Surrogate-model predictions

Task: estimate the ML-r2SCAN+rVV10 result for B2 ThTe (110)/tetragonal Zr3Si (100).
Answer: interface separation energy 2.4 J m⁻²

Q: What does ML-r2SCAN+rVV10 give for P-3m1 CaMg2As2(0001) on R-3m Th3N4(0001)?
A: The interface separation energy is 1.1 J m⁻².